CsAsSe2 in C2, at 300 K by ML-r²SCAN+rVV10 -> isotopically pure lattice thermal conductivity 0.42 W/m-K
Sr2FeN2 in P-1, (10-1) surface, from the bulk band edges by ML-r2SCAN -> ionization energy 2.20 eV
FeCoPt2 in P4/mmm, (001) slab by ML-PBEsol -> WF 4.75 eV
Sr2ZnO3 in C2/c, (40-1) slab by ML-r2SCAN -> ionization energy 3.88 eV
ScTa2O4 in Pbcm, (001) slab by ML-r2SCAN -> ionization energy 3.23 eV
Tm2CuTe in Cmcm by ML-HSE06 (remark: 4f levels left out) -> estimated energy gap 0.00 eV
ordered Hg0.5Zn0.5Te in Pbcn by ML-r²SCAN+rVV10 -> me* 0.249 m_0
a-Bi31Cu65Si4 by ML-r2SCAN (remark: a learned potential made the glass) -> formation energy 0.20 eV per atom
Ge3Mo2O9 in P2_1/m by ML-HSE06 (remark: without LO-TO splitting) -> highest Γ-point phonon frequency 916 cm-1
melt-quenched amorphous C94Fe6 (mass density 2.781 g cm⁻³) by ML-r²SCAN+rVV10 (remark: a learned potential made the glass) -> modulus of elasticity 491 GPa
C12H14Cl2B2Mn in C2/c by ML-r²SCAN+rVV10 -> effective mass of a hole (m*h) 25.3 m_0
TiNi14Ga in P4/mmm, (103) slab by ML-r2SCAN -> WF 4.67 eV